Output of a DFT surrogate for materials that may not exist (not calculations).

Formula, Theory, Remark, Total dielectric constant (electronic + ionic)
glassy niobium titanium oxide (Nb0.82Ti0.18O2.41), ML-r2SCAN, a learned potential made the glass, 25.6
"glassy tantalum tellurium indium tungsten oxide (Te/(Ta+Te+In+W) = 0.29, In/(Ta+Te+In+W) = 0.15, W/(Ta+Te+In+W) = 0.14)", ML-r2SCAN, a learned potential made the glass, 18.0
glassy Si3C (density 2.224 g/cm³), ML-r2SCAN, a learned potential made the glass, 16.5
"glassy WCaAlON (19.2 at.% W, 12.6 at.% Ca, 6.5 at.% Al, 25.3 at.% O and 36.4 at.% N)", ML-r2SCAN, a learned potential made the glass, 14.6